Surrogate-model predictions

| Crystal | Functional | Remark | Work of separation [J/m²] |
|---|---|---|---|
| cubic HfW2(110) on cubic TaIr3(110) | ML-r2SCAN+rVV10 | - | 6.8 |
| trigonal Ti3O(0001) on hexagonal BeO(0001)A | ML-r2SCAN+rVV10 | this method failed a lab check: work of separation | 3.59 |
| P4/mmm FeNi(100) on P42/mnm IrO2(100) | ML-r2SCAN+rVV10 | - | 3.96 |
| tetragonal PdHg(111) on tetragonal TiAl(101) | ML-r2SCAN+rVV10 | - | 3.04 |